Surrogate-model predictions

Within surrogate r²SCAN+rVV10, C2/m Pt3Si(11-1) on I4/mmm Sr4As2O(001) (remark: this method failed a lab check: work of separation) is found to have a work of separation of 1.92 J/m².
orthorhombic PtGe₂(110) deposited on fcc Cu(100) was studied in surrogate r²SCAN+rVV10, where its work of separation equals 2.28 J/m².
Within surrogate r²SCAN+rVV10, rhombohedral perovskite LaCuO₃(101̄4) deposited on orthorhombic SiS₂(110) (remark: this method failed a lab check: work of separation) is found to have a work of separation of 0.24 J/m².
face-centered cubic Th(100) deposited on tetragonal MoO₂(001) was studied in surrogate r²SCAN+rVV10, where its work of separation equals 3.58 J/m².
cubic Mg₃NF₃(100) deposited on cubic InAs(100) was studied in surrogate r²SCAN+rVV10, where its work of separation equals 0.92 J/m².
Within surrogate r²SCAN+rVV10, orthorhombic AuSn₄(010) deposited on L12 ThRh₃(100) is found to have a work of separation of 3.94 J/m².
monoclinic Nb₂Se(100) deposited on cubic Cu₃Au(111) was studied in surrogate r²SCAN+rVV10, where its work of separation equals 2.14 J/m².
hexagonal ScB₂(112̄0) deposited on tetragonal SrMoO₄(001) was studied in surrogate r²SCAN+rVV10 (remark: this method failed a lab check: work of separation), where its work of separation equals 1.37 J/m².
Within surrogate r²SCAN+rVV10, face-centered cubic Al(100) deposited on tetragonal CoGa₃(001) is found to have a work of separation of 2.74 J/m².
t-HfO₂(101) deposited on loellingite FeAs₂(001) was studied in surrogate r²SCAN+rVV10, where its work of separation equals 1.1 J/m².
Within surrogate r²SCAN+rVV10, Pd(111) on TiAl-ended Ti3AlN(111) (antiperovskite structure) (remark: this method has passed no lab check, and failed one on pairs that react) is found to have a work of separation of 5.26 J/m².
face-centered cubic Al(111) deposited on cubic CeO₂(111) was studied in surrogate r²SCAN+rVV10 (remark: this method failed a lab check: work of separation), where its work of separation equals 1.72 J/m².
P42/mnm TaO2(101) on I41/amd TiO2(101) was studied in surrogate r²SCAN+rVV10 (remark: this method failed a lab check: work of separation), where its work of separation equals 1.97 J/m².
Within surrogate r²SCAN+rVV10, C15 PrPt₂(110) deposited on α-V₃S(110) is found to have a work of separation of 2.99 J/m².
hexagonal Re(0001) deposited on orthorhombic SrCaSi(001) was studied in surrogate r²SCAN+rVV10 (remark: this method failed a lab check: work of separation), where its work of separation equals 2.43 J/m².
Within surrogate r²SCAN+rVV10, orthorhombic YGe(001) deposited on cubic ScSb(100) is found to have a work of separation of 1.11 J/m².
Within surrogate r²SCAN+rVV10, orthorhombic Hf₃AlN(001) deposited on tetragonal Ti₃Ge(101) is found to have a work of separation of 3.72 J/m².
Within surrogate r²SCAN+rVV10, cubic NbO(100) deposited on TiSi₂(010) (Fddd) is found to have a work of separation of 3.24 J/m².
Within surrogate r²SCAN+rVV10, Pm-3m ThTe(110) on P3221 SiO2(10-10) (remark: this method failed a lab check: work of separation) is found to have a work of separation of 2.8 J/m².
Within surrogate r²SCAN+rVV10, P63mc ZnO(10-10) on P-3m1 Hf2N2S(0001) is found to have a work of separation of 1.78 J/m².
Within surrogate r²SCAN+rVV10, P63/mmc WB2(10-12) on Fm-3m VN(100) is found to have a work of separation of 2.84 J/m².
Within surrogate r²SCAN+rVV10, cubic SrTl(111) deposited on cubic Ge(100) (remark: this method failed a lab check: work of separation) is found to have a work of separation of 1.75 J/m².
face-centered cubic Pd(111) deposited on orthorhombic CsCuO(100) was studied in surrogate r²SCAN+rVV10 (remark: this method failed a lab check: work of separation), where its work of separation equals 1.24 J/m².
Within surrogate r²SCAN+rVV10, monoclinic Pd₇Se₂(001) deposited on matlockite-type CaHBr(001) (remark: this method failed a lab check: work of separation) is found to have a work of separation of 0.42 J/m².
Within surrogate r²SCAN+rVV10, TiAl3-type NbGa₃(001) deposited on orthorhombic Sr₂Si(001) (remark: this method failed a lab check: work of separation) is found to have a work of separation of 1.5 J/m².
Within surrogate r²SCAN+rVV10, α-V₃S(110) deposited on cubic Mo₃Ge(100) is found to have a work of separation of 3.78 J/m².
Within surrogate r²SCAN+rVV10, tetragonal NbRu(101) deposited on tetragonal Ba₂ZrO₄(001) (remark: this method failed a lab check: work of separation) is found to have a work of separation of 1.62 J/m².
Within surrogate r²SCAN+rVV10, Pm-3n V3Sb(100) on P-31c Ti6O(10-10) is found to have a work of separation of 4.26 J/m².
hexagonal TaS₂(0001) deposited on hexagonal ScB₂(101̄1) was studied in surrogate r²SCAN+rVV10, where its work of separation equals 2.03 J/m².
Within surrogate r²SCAN+rVV10, Pm-3m ThRh3(110) on Pm-3m ZrRu(100) is found to have a work of separation of 5.22 J/m².
Fm-3m Co2MnSi(110) on Pnma SrNbO3(100) was studied in surrogate r²SCAN+rVV10, where its work of separation equals 2.56 J/m².
hexagonal Sm(0001) deposited on InSe(0001) (P6₃/mmc) was studied in surrogate r²SCAN+rVV10 (remark: this method failed a lab check: work of separation), where its work of separation equals 2.07 J/m².